According to ML-DFT-r2SCAN, PAuCuGa (F-43m) has a spectral reflectance R(λ) at 450 nm of 46 %.

According to ML-DFT-r2SCAN, tetragonal Sc₃CuO (scandium copper oxide) (P4/mbm, no. 127) has a stiffness matrix element C11 of 205 GPa.